Surrogate-model predictions

KZnF3(100)/Li3N(11-20) stack
functional: surrogate r²SCAN+rVV10
work per unit area to separate the interface into two free surfaces: 1.87 J/m2

ZnAl2O4(110)/LaGaO3(100) stack
functional: surrogate r²SCAN+rVV10
work per unit area to separate the interface into two free surfaces: 3.21 J/m2

YGe3(001)/NiSi2(110) stack
functional: surrogate r²SCAN+rVV10
work per unit area to separate the interface into two free surfaces: 1.56 J/m2

RbCl(100)/BaAgP(10-10) stack
functional: surrogate r²SCAN+rVV10
work per unit area to separate the interface into two free surfaces: 0.53 J/m2

Fm-3m Co(100) on Cmcm CrB(010)
functional: surrogate r²SCAN+rVV10
work per unit area to separate the interface into two free surfaces: 5.07 J/m2

NiSb2(101)/TaMoN(001) stack
functional: surrogate r²SCAN+rVV10
work per unit area to separate the interface into two free surfaces: 1.42 J/m2

Pnma Nb2C(201) on Cmcm V2B3(010)
functional: surrogate r²SCAN+rVV10
work per unit area to separate the interface into two free surfaces: 5.61 J/m2

Pa-3 CuS2(110) on Pm-3m PbTiO3(110)
functional: surrogate r²SCAN+rVV10
remark: this method failed a lab check: work of separation
work per unit area to separate the interface into two free surfaces: 0.99 J/m2